Properties predicted by machine learning (not simulated directly)

With an ML model of the study of adsorption in HSE06+D4 (starting from r²SCAN's structures), we obtain for a rhombohedral BiSb3Te3(01-18) slab (space group No. 160) an adsorption energy E_ads of CO calculated using HSE06 with the D4 dispersion correction of -0.24 eV.
Calculations on trigonal iron oxybromide (space group No. 156) with ML-DFT-HSE06 yield an estimated electronic band gap of 2.18 eV.
Calculations on I41/amd Mg2NF(101) on P312 SrGeTeO6(0001) with ML-r²SCAN+rVV10 with HSE06 band edges yield a valence band lineup (film measured from the substrate) of 3.04 eV.
With ML-r²SCAN+rVV10, we obtain for amorphous Ta37Zr31Hf16Lu16 oxide (remark: a learned potential made the glass) an elastic modulus of 119 GPa.